Ni3B on 6H-SiC(0001) / ML-DFT (r2SCAN) / interfacial energy γ: 1.48 J/m2
rhombohedral BiSb3S6 (No. 166), (0001) face, from the bulk band edges / ML-hybrid DFT (HSE06) / ionization potential: 6.15 eV
In0.3125Al0.6875As0.1875P0.8125/In0.125Al0.5625Ga0.3125As heterojunction on GaAs(001) / ML-HSE06 with spin–orbit coupling (remark: this method failed a lab check) / valence band offset (first layer relative to the second layer): -0.47 eV
monoclinic ordered Ba0.5Ca0.5HBr (No. 8) / ML-DFT (r2SCAN) / CBM effective mass: 0.70 m0
film of ScZr on hafnium silicate / ML-DFT (r2SCAN) (remark: a learned potential made the glass; this method failed a lab check) / effective work function (EWF): 3.77 eV
Ca2GaSnN3 (P21/m) / ML-DFT (r2SCAN) / formation energy per atom: -0.72 eV atom⁻¹
monoclinic CuAu2InO6 (No. 15) / ML-r2SCAN+U / formation energy per atom: -0.68 eV atom⁻¹
hexagonal Hf4AlC2N (No. 194) / ML-DFT (r2SCAN) / intrinsic resistivity at 300 K: 25.2 μΩ·cm
Ti(0001) on TiO2(001) (brookite structure) / ML-r2SCAN+rVV10 (remark: this method failed a lab check) / work of separation (WoS): 3.42 J/m2
Al0.1875Ga0.8125As0.4375P0.5625/AlP0.3125As0.6875 heterojunction on GaAs(001) / ML-HSE06 with spin–orbit coupling (remark: this method failed a lab check) / conduction band offset (second layer relative to the first layer): -0.26 eV
tellurium dioxide (100) with a silver(111) overlayer / ML-r2SCAN+rVV10 with HSE06 band edges / Schottky barrier height for electrons: 1.57 eV
La0.46Sc0.21Si0.21Ta0.12O1.725 glass / ML-DFT (r2SCAN) (remark: a learned potential made the glass) / form. energy: -3.47 eV atom⁻¹